Output of a DFT surrogate for real and hypothetical materials (not calculations):

With ML-r2SCAN+rVV10, we obtain for SrCaNb3VO12 (space group R-3m) an electron DOS mass mde of 3 m0.
With ML-r2SCAN, we obtain for LaVGe3 (space group P63/mmc) a S-wave velocity VS of 3.2 km s⁻¹.